Surrogate-model predictions

## bixbyite Sc2O3, Ta_Sc-Ti_Sc pair
ML-estimated HSE06 results
binding energy of the neutral pair: 0.39 eV

## C (Fd-3m), complex of the Ru-on-C substitution and a single Al atom replacing C at nearest-neighbour separation
estimated HSE06 results
remark: shallow levels aren't counted
transition level above valence band (0/-1): 4.29 eV